Estimates from a network trained on simulations for real and hypothetical materials.

We ran ML-r²SCAN on Rb3Ca2F7 (I4/mmm, tetragonal) and found that its electron mass (along c) is 0.59 m_e.
We ran ML-r²SCAN on RbAuAl (P-3m1, trigonal) and found that its cohesive energy is 2.91 eV/atom.